## bilayer SrHCl
ML-r²SCAN+rVV10 results
remark: this method failed a lab check
work of separation: 0.374 J/m²

## Tl (10-10)–1L-BiOCl interface
ML-r²SCAN+rVV10 with HSE06 band edges results
remark: this method failed a lab check
electron barrier: -0.38 eV

## Nd4CdIn [Cmmm]
ML-DFT (r2SCAN) results
shear modulus: 22.8 GPa

## Tc–Al2O3 interface, with 7 interfacial O atoms per nm²
ML-DFT (r2SCAN) results
remark: a learned potential made the glass
unrelaxed work of separation: 1.92 J/m²

## AlAs0.625P0.375/Al0.1875Ga0.8125P on GaAs(001)
ML-HSE06 + SOC results
remark: this method failed a lab check
hole barrier from the first layer into the second: -0.30 eV

## AlAs0.3125P0.6875/GaAs on Si0.875Sn0.125(001)
ML-HSE06 + SOC results
remark: this method failed a lab check
hole barrier from the first layer into the second: -0.80 eV

## Mg2BrF3 [R-3m, No. 166], Br-on-F antisite defect (Br_F)
ML-r²SCAN+rVV10 with HSE06 band edges results
remark: further charges may be stable
transition level above valence band (+1/0): 0.97 eV

## V3W–SiO2 interface
ML-DFT (r2SCAN) results
remark: a learned potential made the glass
unrelaxed work of separation: 2.49 J/m²

## 6H-SiC (000-1) covered by TiCu
ML-r²SCAN with HSE06 band edges results
remark: this method failed a lab check
electron barrier: 0.80 eV

## PdCu5AlAs2 [R3m]
ML-DFT (r2SCAN) results
plasma frequency: 4.63 eV

## Ag5Al6S12 [Amm2, No. 38]
ML-DFT (r2SCAN) results
shear modulus: 17.2 GPa

## ErH2 on InP(110)
ML-DFT (r2SCAN) results
interface energy: -0.16 J/m²